Estimates for ideal, clean interfaces

P63/mmc Ti3Al(0001) on Pnma ScAlO3(110); estimated r2SCAN+rVV10 (remark: this method failed a lab check: work of separation); ideal work of separation (W_sep) 2.15 J m-2
Ge(100) [Fd-3m] deposited on TbN(100) [Fm-3m]; estimated r2SCAN+rVV10; ideal work of separation (W_sep) 1.18 J m-2
P6/mmm YGa2(10-11) on Pnma CaZrO3(001); estimated r2SCAN+rVV10 (remark: this method failed a lab check: work of separation); ideal work of separation (W_sep) 1.35 J m-2
Fm-3m ThN(110) on P63/mmc NiSb(10-11); estimated r2SCAN+rVV10; ideal work of separation (W_sep) 2.74 J m-2
V3Si(111) [Pm-3n] deposited on Cr3Si(111) [Pm-3n]; estimated r2SCAN+rVV10; ideal work of separation (W_sep) 6.1 J m-2
Zn(0001) bonded to rock salt-structured HfC(001); estimated r2SCAN+rVV10 (remark: this method has passed no lab check, and failed one on pairs that react); separation work 1.84 J m-2
HoRh(111) [Pm-3m] deposited on CrSb(0001) [P63/mmc]; estimated r2SCAN+rVV10; ideal work of separation (W_sep) 3.09 J m-2
YGe3(010) [Cmcm] deposited on CuSe2(101) [Pnnm]; estimated r2SCAN+rVV10; ideal work of separation (W_sep) 2.58 J m-2